# Neural-network predictions for real and hypothetical materials

[ML-r2SCAN+rVV10 with HSE06 band edges] Sr4SeS3 in P-1, Co on Sr's site (remark: further charges may be stable): transition level above valence band (0/-1) = 2.40 eV
[ML-r2SCAN] glassy Ge₀.₈₇Ti₀.₁₃O₁.₆₆N₀.₂₃ (remark: a learned potential made the glass): predicted gap with tail states = 2.81 eV
[ML-r2SCAN+rVV10] orthorhombic Fe₃Zn₈ in No. 55, (101)-oriented surface: work function = 4.39 eV
[ML-r2SCAN] crystalline ScC/HfSiO₄ (remark: a learned potential made the glass; this method failed a lab check): effective work function = 3.77 eV
[ML-r2SCAN] hexagonal Hf₃C in No. 182, (112̄1)-oriented surface: surface energy = 2.24 J/m²
[ML-r2SCAN+rVV10] trigonal K₂SnAs₂S₆ in No. 147: hole mass = 1.98 m_e
[ML-r2SCAN] BaCuV2O7 in P-1, (010) surface, from the bulk band edges: ionization energy = 6.47 eV
[ML-r2SCAN+rVV10] glassy Se₇₀As₁₈Ge₁₂ (remark: a learned potential made the glass): Young's modulus = 13.5 GPa
[ML-r2SCAN+rVV10 with HSE06 band edges] F-43m CuCl(110) on I41/a SrZnF4(001): valence offset (film less substrate) = 4.66 eV
[ML-r2SCAN with hybrid band edges] B₀.₉Ta₀.₁O₁.₆/4H-SiC interface (remark: a learned potential made the glass; this method failed a lab check): electron barrier = 2.32 eV
[ML-r2SCAN] glassy Ta₂O₅-TiO₂-HfO₂-SrO (21.4 mol% TiO₂, 15.3 mol% HfO₂ and 10.7 mol% SrO, balance Ta₂O₅) (remark: a learned potential made the glass): static dielectric constant = 19.4
[ML-PBEsol] Zr6BiB6AuC2 in Cmmm: bulk modulus = 172 GPa
[ML-r2SCAN+U] hexagonal Ba₆Nb₂SiSnRu₂O₁₈ in No. 194, (101̄0)-oriented surface, from the bulk band edges: ionization energy = 3.41 eV
[ML-r2SCAN+rVV10] glassy Te₇₄Se₂₆ (remark: a learned potential made the glass): formation energy = 0.11 eV/atom
[ML-r2SCAN+D4] hexagonal ScSiO in No. 193: bulk modulus = 129 GPa
[ML-r2SCAN+rVV10] glassy In₄₉Te₄₁Se₁₀ (remark: a learned potential made the glass): formation energy = -0.34 eV/atom